Estimates, from a fitted model

For each compound: ML-estimated Poisson's ratio σ; ML-estimated polycrystalline Young's modulus [gigapascals]; ML-estimated total thermal conductivity [W/(m K)]; ML-estimated shear modulus [gigapascals]
Mg<sub>2</sub>Ir (#194): 0.28 120 44.2 46
LuRbF<sub>4</sub>: 0.29 60 2.24 24
Au<sub>2</sub>W<sub>3</sub>Pb<sub>6</sub>: 0.36 65 7.7 24
CoNb<sub>3</sub>: 0.31 234 22.7 80
MgSb: 0.27 58 2.90 23
Be<sub>0.25</sub>Ni<sub>0.75</sub> (#194): 0.30 213 67 80
O<sub>4</sub>PdSr<sub>2</sub>: 0.27 146 2.83 57
PbSi<sub>2</sub>: 0.27 81 10.5 33
ZnNi2Sb2S: 0.30 117 21.3 45
TbGe3Ni8: 0.34 162 11.9 60
NiSn4: 0.30 85 30.2 31
Mg<sub>0.4</sub>Ca<sub>0.6</sub>O: 0.21 216 11.0 90
SmZn<sub>0.0465</sub>Mn<sub>0.8835</sub>Sb<sub>2</sub>: 0.28 83 8.4 33
ZnHf<sub>3</sub>B<sub>2</sub>: 0.21 262 24.4 110
Gd0.72La1.28Ni7: 0.32 141 16.3 53
VEu<sub>3</sub>O<sub>7</sub>: 0.30 151 2.23 57
SiCl4O16: 0.25 25.4 2.30 10
SrSb<sub>3</sub>F<sub>15</sub>: 0.25 38.8 1.37 16
MoCuSc<sub>2</sub> (#62): 0.33 104 23.7 39
Nd<sub>2</sub>O<sub>2</sub>CK<sub>2</sub>: 0.28 71 1.78 28
InK<sub>2</sub>F<sub>5</sub>: 0.29 37.9 2.08 15
Zr<sub>2</sub>InN: 0.26 200 21.0 80
AuNiF<sub>5</sub>: 0.24 50.1 2.00 20
Sc<sub>0.8</sub>In<sub>0.2</sub>H<sub>13</sub>Cl<sub>2</sub>O<sub>7</sub> (#58): 0.30 26.8 1.57 11
BeGeAs<sub>2</sub>: 0.21 128 37.1 55
EuTl1.92Ba0.08 (P63/mmc): 0.27 48.2 1.27 19
HgLa<sub>2</sub> (#140): 0.32 44.9 7.3 16
Cu2In0.09Si0.91Se3: 0.29 61 1.37 24
Ti<sub>2</sub>SiSn: 0.27 164 16.2 64
VSi<sub>1.2</sub>S<sub>0.8</sub>: 0.21 233 8.9 100
CdCs<sub>3</sub>I<sub>5</sub>: 0.29 13.0 0.404 5.1
Y0.06Lu0.94: 0.24 71 12.4 28